Fe₂LiNaS₁₂Si₄ (space group C2, #5) by ML-r2SCAN+U → CBM effective mass 12 mₑ
B₂In₄S₆Te₃ (space group P1̄, #2) by ML-r2SCAN+rVV10 → CBM effective mass 0.5 mₑ
PTeCl9 (space group Ima2) by ML-r2SCAN+rVV10 → CBM effective mass 3 mₑ
C₃₀H₃₀O₄ (space group P1̄, #2) by ML-r2SCAN+rVV10 → CBM effective mass 6 mₑ
Sr₃(BO₃)₂ (strontium orthoborate) (space group R3̄c, #167) by ML-r2SCAN → CBM effective mass 0.5 mₑ
CoGa₂La₃O₉ (space group P3̄m1, #164) by ML-r2SCAN+U → CBM effective mass 1.1 mₑ
AcF₆Sc (space group I2₁2₁2₁, #24) by ML-r2SCAN → CBM effective mass 13 mₑ
Ca₅N₆Ti₂ (space group C2/m, #12) by ML-HSE06 with spin-orbit coupling where it matters, over all directions → CBM effective mass 0.8 mₑ
B₂O₅Si (space group Cmc2₁, #36) by ML-r2SCAN → CBM effective mass 0.6 mₑ
ClI₅LaRb₂ (space group Cm, #8) by ML-r2SCAN+rVV10 → CBM effective mass 5 mₑ
Au₂RaS₄Sn (space group P1̄, #2) by ML-r2SCAN → CBM effective mass 0.4 mₑ
SrAl2Sn2Se3 (space group P1) by ML-r2SCAN+rVV10 → CBM effective mass 0.3 mₑ
Ba2Y2ScNbSe4F9 (space group P4/mmm) by ML-r2SCAN+rVV10 → CBM effective mass 3 mₑ
MgAlBO4 (space group P1) by ML-r2SCAN → CBM effective mass 0.5 mₑ
MgSe₅Si₂ (space group I4̄m2, #119) by ML-r2SCAN+rVV10 → CBM effective mass 0.4 mₑ
Cu₃GaO₆Sc₂ (space group P6₃22, #182) by ML-r2SCAN → CBM effective mass 0.8 mₑ
PbSbO2I (space group Cmcm) by ML-r2SCAN → CBM effective mass 0.4 mₑ
La3ErO4Cl4 (space group Pmm2) by ML-r2SCAN → CBM effective mass 1.1 mₑ
GaLa₁₄N₃₆Nb₇Zr₇ (space group Cmc2₁, #36) by ML-r2SCAN → CBM effective mass 0.7 mₑ
Ba₂Be₁₂O₂₁Sn₃Sr (space group P2₁/m, #11) by ML-r2SCAN+rVV10 → CBM effective mass 0.6 mₑ
BrF₆PSr (space group R3m, #160) by ML-r2SCAN → CBM effective mass 0.6 mₑ
Ti2SnO6 (space group Pmm2) by ML-r2SCAN+rVV10 → CBM effective mass 1.1 mₑ
Br₆CaPt (space group P3̄1c, #163) by ML-r2SCAN → CBM effective mass 4 mₑ
Ca₃O₆Se (space group Cmcm, #63) by ML-r2SCAN+rVV10 → CBM effective mass 0.6 mₑ
CsRbHfW9Se3S16 (space group P21) by ML-r2SCAN+rVV10 → CBM effective mass 2.4 mₑ
C₁₃H₁₅Cl₂BrO (space group P2₁, #4) by ML-r2SCAN+rVV10 → CBM effective mass 6 mₑ
B4O9 (space group Cmmm) by ML-r2SCAN+U → CBM effective mass 3 mₑ
Ba2PaAlCu2S6 (space group P-1) by ML-r2SCAN → CBM effective mass 5 mₑ
Tb(SO3)F (space group P21/m) by ML-r2SCAN → CBM effective mass 1.7 mₑ
BaMg₆N₆Sr₂ (space group P3̄1m, #162) by ML-r2SCAN+rVV10 → CBM effective mass 0.5 mₑ
CaCl₁₂K₂LaNa₂Sc (space group P3̄1c, #163) by ML-r2SCAN+rVV10 → CBM effective mass 42 mₑ
Ag₂BaS₃SeSi (space group C2, #5) by ML-r2SCAN+rVV10 → CBM effective mass 0.3 mₑ